Predictions of a model fitted to DFT (not simulated directly)

Compound & Symmetry & Theory & Result \\
\hline
Zr2FeCuC & P4/mmm & ML-r²SCAN & magnon bandwidth 367 meV \\
Cu39GeRh7Au7 & P3m1 & ML-r²SCAN & largest atomic moment 0.360 μB \\